Estimated by a model fitted to DFT

ML-predicted r2SCAN+rVV10 predicts that Na(110)/LaScO$_3$(100) (remark: this method failed a lab check: a work of adhesion's change between two substrates) has a work of separation W$_{sep}$ of 0.68 J/m².

ML-predicted r2SCAN+rVV10 predicts that Ca(001) on Ti-ended Ti2GaC(0001) (211 MAX structure) (remark: this method has passed no lab check, and failed one on pairs that react) has a work of separation W$_{sep}$ of 2.04 J/m².

ML-predicted r2SCAN+rVV10 gives Imm2 Cu2SnTe3(010) on I4/mmm Ba2PbO4(110) (remark: this method failed a lab check: work of separation) a work of separation W$_{sep}$ of 0.65 J/m².

ML-predicted r2SCAN+rVV10 gives Ag$_2$O$_3$(010) with a Cs$_2$ZrCl$_6$(110) overlayer a work of separation W$_{sep}$ of 0.56 J/m².

ML-predicted r2SCAN+rVV10 gives P4/mmm CuAu(001) on P-6m2 WN(10-10) a work of separation W$_{sep}$ of 2.71 J/m².

ML-predicted r2SCAN+rVV10 gives Sb$_2$Te(0001) with a CuAl$_2$(110) overlayer a work of separation W$_{sep}$ of 0.86 J/m².

ML-predicted r2SCAN+rVV10 gives SrN$_2$O$_6$(100) with a SrTiO$_3$(100) overlayer a work of separation W$_{sep}$ of 0.61 J/m².

ML-predicted r2SCAN+rVV10 predicts that Nb$_3$Al$_2$C(100) with a MoP(10-10) overlayer has a work of separation W$_{sep}$ of 3.39 J/m².

ML-predicted r2SCAN+rVV10 gives I41/amd Mo2N(101) on P-3m1 CaI2(0001) (remark: this method failed a lab check: work of separation) a work of separation W$_{sep}$ of 0.42 J/m².

ML-predicted r2SCAN+rVV10 gives YSb(100) with a Ti$_6$O(0001) overlayer a work of separation W$_{sep}$ of 2.34 J/m².

ML-predicted r2SCAN+rVV10 predicts that tetragonal GeO$_2$(101) with a HoHg(111) overlayer (remark: this method failed a lab check: work of separation) has a work of separation W$_{sep}$ of 3.76 J/m².

ML-predicted r2SCAN+rVV10 predicts that Ni(110) with a Mn$_5$Ge$_3$(10-10) overlayer has a work of separation W$_{sep}$ of 3.51 J/m².

ML-predicted r2SCAN+rVV10 gives Mg(0001) on Hf-ended SrHfO3(010) (orthorhombic perovskite structure) (remark: this method failed a lab check: a work of adhesion's change between two substrates) a work of separation W$_{sep}$ of 0.81 J/m².

ML-predicted r2SCAN+rVV10 predicts that TiGa$_3$(112) with a Nb$_3$Au(110) overlayer has a work of separation W$_{sep}$ of 3.6 J/m².

ML-predicted r2SCAN+rVV10 predicts that Cu$_3$Au(111)/Mo-ended Mo$_2$B(001) (remark: this method has passed no lab check, and failed one on pairs that react) has a work of separation W$_{sep}$ of 3.86 J/m².

ML-predicted r2SCAN+rVV10 gives Ru$_5$Si$_3$(110) with a HoS(100) overlayer a work of separation W$_{sep}$ of 2.65 J/m².